Learned estimates of DFT results for materials that may not exist:

When InAs1−xPx (x = 0.6875)/In0.1875Ga0.8125As0.6875Sb0.3125 (substrate: InP(001)) is calculated with ML-HSE06 with spin–orbit coupling (remark: this method failed a lab check), the hole barrier from the first layer into the second is -0.5 eV.
We ran ML-DFT-r2SCAN on Rb2RuP2 [Fd-3m, #227] and found that its predicted band gap is 0.0 eV.
We ran ML-r2SCAN+rVV10 with HSE06 band edges on Te-site N in magnesium ditelluride [Pa-3, #205] (at the allowed chemical potentials that minimize its formation energy) (remark: further charges may be stable) and found that its formation energy with Fermi level in mid gap is 3.0 eV.
We ran ML-DFT-r2SCAN on amorphous ZnSrTiBOx (Zn:Sr:Ti:B = 43:27:20:10) (remark: a learned potential made the glass) and found that its static dielectric constant is 14.